Machine-learning estimates, not calculations

With ML-predicted DFT-HSE06, we obtain for a defect pair of a B atom occupying a Hf lattice site and a La atom occupying a Hf lattice site (BHf–LaHf) in monoclinic hafnium dioxide a binding energy E_b (Fermi energy at mid-gap, energy cost of separating the pair) of 0.7 eV.